# Output of a DFT surrogate

We ran ML-DFT (r2SCAN) on the (14-50) face of Lu3AlO6 (lutetium aluminum oxide) (space group R-3) (from the bulk band edges) and found that its ionization potential is 5.54 eV.
We ran ML-r2SCAN+rVV10 on TaOsTe4 in bilayer form (remark: this method failed a lab check) and found that its work of adhesion is 0.364 J m-2.